Crystal, Symmetry, Method, Elastic shear modulus [GPa]
CuGe₂P₃, No. 44, ML-r2SCAN, 57
Hf3Ni2Bi3, P-62m, ML-r2SCAN, 36
NiCo6Ga5, Immm, ML-r2SCAN, 93
Gd₂MgO₂Se₂, No. 166, ML-r2SCAN, 50
Ti₂In, No. 63, ML-r2SCAN, 52
VIr3Rh5, F-43m, ML-r2SCAN, 182
La4VCrSiGe, I-42m, ML-r2SCAN, 25
Ba2LaNdInO7, I4/mmm, ML-r2SCAN, 47
TiW3N4, Pm-3m, ML-r2SCAN, 96
MgRhCuIn, No. 47, ML-r2SCAN, 43
NiCuGa₃, No. 156, ML-PBEsol, 61
ZrBe16Sn15As32, P-4, ML-r2SCAN, 45
Be₂TeSe, No. 33, ML-r2SCAN+rVV10, 49
Mn₂TeSe, No. 187, ML-r2SCAN, 27
Pd₂VSe₄, No. 216, ML-r2SCAN, 10
La₂Mn₂Al₃, No. 12, ML-r2SCAN, 39